Estimates only: a machine-learned model predicted what each named method would give, and no value below is a calculation or measurement. Some random noise has been added.

With the ML-r2SCAN functional, the segregation energy (final minus initial energy as the dopant leaves the semiconductor interior for the best interface site) for S occupying one Si site at the boundary between Si(110) and a film of YAu (remark: an idealized interface) works out to about -3.8 eV.
[ML-HSE06] The E_b (neutral defects, positive if bound) for a defect pair of substitutional silver on the germanium site and aluminum at an interstitial site in rutile germanium dioxide is 4.9 eV.
Based on ML-r2SCAN, the relaxed work of separation (impurity left on the energetically preferred surface) for an interface holding 14.1 atoms/nm² of Cl between Sb(0001) and S-terminated Ti₂SC(0001) (remark: not checked against measurements) is estimated at about 0.0 J m⁻².
The ML-HSE06 data give the binding energy (positive if they attract) (between neutral defects) for the Sᵢ-S_Ge complex in diamond-cubic germanium as 1.41 eV.
As for an interface between Ni₂Ga₃ (relaxed from COD 7221118) and Si(110) containing the Li_i defect (remark: an idealized interface), the minimum segregation energy (interface minus semiconductor interior, at the most favourable site) with ML-r2SCAN comes out at -0.4 eV.
In ML-r2SCAN, the interface segregation energy (referenced to the dopant inside the semiconductor, negative if the best interface site attracts it) associated with one C atom in place of a host Si atom at the interface that Si(110) forms with Ni₂Ge (Co2Si type) (remark: an idealized interface) is -0.1 eV.
System: the interface between Ag(001) and C49-structured TiSi₂(111) containing 2.9e14 atoms/cm² of S (remark: not checked against measurements); functional: ML-r2SCAN; work of separation: about 1.00 J m⁻².
The segregation energy (minimum dopant energy over interface sites minus its energy within the semiconductor) obtained with ML-r2SCAN for substitutional Bi on the Si site at the interface of Si(100) with an overlayer of a-Si₀.₉Ge₀.₁O₂ (remark: an idealized interface; a learned potential made the glass) is -0.2 eV.
